Approximate values from a learned model for real and hypothetical materials (not first-principles results):

LaScO3 [C2] by ML-r²SCAN -> maximum energy harvesting figure of merit 0.9 GPa
orthorhombic MgO$_2$ [Pna2$_1$, #33] by ML-r²SCAN -> maximum energy harvesting figure of merit 1.4 GPa
monoclinic InGeF$_7$ [P2$_1$, #4] by ML-r²SCAN -> maximum energy harvesting figure of merit 0.9 GPa
monoclinic CaAlSi$_2$O$_7$ [C2, #5] by ML-r²SCAN+U and HSE06 -> maximum energy harvesting figure of merit 11.5 GPa
tetragonal Gd$_2$MoO$_6$ [I$\bar{4}$2m, #121] by ML-r²SCAN -> maximum energy harvesting figure of merit 5.6 GPa
HgZnS2 [Pmn21] by ML-r²SCAN+rVV10 and r²SCAN -> maximum energy harvesting figure of merit 2.2 GPa
CdGeIrO6 [P312] by ML-r²SCAN and HSE06 -> maximum energy harvesting figure of merit 1.5 GPa
rhombohedral La$_3$AlSe$_6$ [R3m, #160] by ML-r²SCAN+rVV10 and r²SCAN -> maximum energy harvesting figure of merit 1.1 GPa
GaGeAsSe [P3m1] by ML-r²SCAN+rVV10 and r²SCAN -> maximum energy harvesting figure of merit 0.3 GPa
rhombohedral SrGd$_2$TiO$_6$ [R3, #146] by ML-r²SCAN -> maximum energy harvesting figure of merit 3.2 GPa
SrAl2Te3Se [P1] by ML-r²SCAN+rVV10 and r²SCAN -> maximum energy harvesting figure of merit 2.0 GPa
orthorhombic MgTm$_2$Ta$_2$O$_9$ [Cmc2$_1$, #36] by ML-r²SCAN -> maximum energy harvesting figure of merit 5.9 GPa